Surrogate-model predictions

{"formula": "MgO", "sg": "Fm-3m", "case": "Li on Mg's site next to interstitial F", "xc": "ML-HSE06 hybrid DFT", "pairing energy for neutral defects (isolated defects minus complex) [eV]": 1.6}
{"formula": "monoclinic HfO2", "sg": "P21/c", "case": "Sn on Hf's site next to interstitial N", "xc": "estimated HSE06 hybrid DFT", "remark": "shallow levels aren't counted", "(3+/2+) charge transition level below the CBM [eV]": 4.5}
{"formula": "wurtzite GaN", "sg": "P6_3mc, no. 186", "case": "vacancy on the gallium sublattice next to a beryllium interstitial", "xc": "ML-HSE06 hybrid DFT", "remark": "shallow levels aren't counted", "(2+/+) charge transition level above the VBM [eV]": 0.02}
{"formula": "GeO2", "sg": "P4_2/mnm, no. 136", "case": "phosphorus hopping between interstitial positions, rutile, singly negative", "xc": "estimated r2SCAN meta-GGA", "migration barrier [eV]": 1.51}
{"formula": "CdTe", "sg": "F-43m", "case": "S migration by the vacancy mechanism, zinc-blende, on Te's site, paired with a vacancy of Te, charge 0", "xc": "ML-r2SCAN meta-GGA", "migration barrier [eV]": 1.59}
{"formula": "β-Si3N4", "sg": "P6_3/m, no. 176", "case": "lithium substitutional on silicon next to a tin substitutional on silicon", "xc": "ML-estimated HSE06 hybrid DFT", "remark": "shallow levels aren't counted", "(2−/3−) charge transition level below the CBM [eV]": 3.18}
{"formula": "w-AlN", "case": "lutetium substitutional on aluminum next to a vacancy on the nitrogen sublattice", "xc": "ML-HSE06 hybrid DFT", "pairing energy for Lu(Al)⁰ + V(N)²⁻ -> (Lu(Al)-V(N))²⁻ (isolated defects minus complex) [eV]": 1.99}
{"formula": "θ-Al2O3", "sg": "C2/m, no. 12", "case": "potassium substitutional on aluminum next to a fluorine interstitial", "xc": "estimated HSE06 hybrid DFT", "pairing energy for K(Al)⁰ + F(i)⁰ -> (K(Al)-F(i))⁰ (isolated defects minus complex) [eV]": 1.62}